All results below come from a machine-learned surrogate that estimates what the named method would give; none is a calculation or measurement. Some random noise has been added.

Density functional theory with surrogate r²SCAN puts the bulk-to-interface transfer energy (dopant energy at the best interface site minus that in the semiconductor) for one Ga atom in place of a host Si atom at the interface between V3Ge (relaxed from COD 1538974) and Si(111) (remark: an idealized interface) at -1.2 eV.
The table lists the surrogate HSE binding energy (positive if they attract) (between neutral defects) for As on Ge's site next to interstitial Ta in diamond-cubic Ge (Fd-3m) as 0.3 eV.
The surrogate HSE prediction for the Eb for neutral defects (positive if bound) of vanadium substituting for silicon neighboring interstitial cobalt in sinoite (disilicon dinitride oxide) is about 2.0 eV.
Using surrogate HSE, we find that the pair binding energy (neutral defects, > 0 is attractive) for interstitial H next to interstitial Pt in rutile TiO2 (P42/mnm) is about 0.4 eV.
The table lists the surrogate r²SCAN segregation energy (final minus initial energy as the dopant leaves the semiconductor interior for the best interface site) for the S_Si substitutional defect in the interfacial region of Ti3Pt5/Si(110) (remark: an idealized interface) as -1.9 eV.
Density functional theory with surrogate r²SCAN puts the segregation energy for the Zr/Si(111) heterointerface hosting Bi occupying one Si site (remark: an idealized interface) at -0.8 eV.
System: the Ag interstitial bound to a dopant-vacancy complex of composition Ga4V in diamond cubic Si (Fd-3m); functional: surrogate HSE; trapping energy (energy released when the neutral cluster binds one more neutral interstitial): 3.08 eV.
Applied to the Cu(001)-on-MgCO3(10-14) interface carrying 10.9 atoms of Ti per square nanometre (remark: this method failed a lab check: a work of adhesion's change between two substrates), surrogate r²SCAN+rVV10 gives the relaxed work of separation (cost per unit area of detaching the film, with the impurity on the more favourable face) as 2.0 J/m2.
If you need the interfacial segregation energy (energy at the preferred interface site, taking the semiconductor interior as zero) for one Pt atom in an interstitial position located at the SiGe(110)/Yb boundary (remark: an idealized interface), surrogate r²SCAN gives -3.46 eV.
